Mn<sub>2</sub>TaBiO<sub>6</sub> in No. 2
functional: ML-r2SCAN+U
ferromagnetic stabilization energy relative to the lowest competing magnetic order: -16 meV per magnetic atom

Be<sub>3</sub>Se<sub>4</sub> in No. 227, neutral Se monovacancy
functional: ML-r2SCAN
net moment change per monovacancy (ΔM<sub>vac</sub>): -0.003 μ_B

C<sub>6</sub>H<sub>15</sub>IN<sub>3</sub>NaO<sub>3</sub> in No. 159
functional: ML-r2SCAN+rVV10 and r2SCAN
highest polar LO phonon frequency: 3412 cm-1

Mg5CdO6 in C2/m
functional: ML-r2SCAN+rVV10
V/N: 9.88 Å^3/atom